Surrogate-model predictions

crystal & functional & remark & work of separation [J/m²] \\
\hline
CrO$_2$ (100)/β-MoTe$_2$ (001) junction & ML-r2SCAN+rVV10 & - & 0.56 \\
Pd$_3$Sn (111)/tetragonal YSi$_2$ (001) junction & ML-r2SCAN+rVV10 & - & 2.71 \\
Ni$_2$B (101)/LuVO$_4$ (110) junction & ML-r2SCAN+rVV10 & this method failed a lab check: work of separation & 1.09 \\
Mo (110)/RbPrSe$_2$ (10$\bar{1}$4) junction & ML-r2SCAN+rVV10 & this method failed a lab check: work of separation & 1.46 \\
P63/m Nb3S4(10-10) on Pm-3m NdCd(100) & ML-r2SCAN+rVV10 & - & 2.25 \\
MgSb$_2$O$_6$ (001)/PbBrF (001) junction & ML-r2SCAN+rVV10 & - & 0.44 \\
Fd-3m YNi2(100) on F-43m AlP(110) & ML-r2SCAN+rVV10 & this method failed a lab check: work of separation & 2.43 \\
CoGa (110)/Ra (110) junction & ML-r2SCAN+rVV10 & - & 1.65 \\
SiS$_2$ (010)/MgIn$_2$S$_4$ (100) junction & ML-r2SCAN+rVV10 & - & 0.18 \\
interface between Au (001) and N-ended ε-Fe2N-type Ta$_2$N (11$\bar{2}$1) & ML-r2SCAN+rVV10 & this method has passed no lab check, and failed one on pairs that react & 1.74 \\
ScNiBi (100)/Ba$_2$In$_2$O$_5$ (100) junction & ML-r2SCAN+rVV10 & - & 3.2 \\
Nb$_2$AlC (0001)/LuIr$_2$ (100) junction & ML-r2SCAN+rVV10 & - & 4.97 \\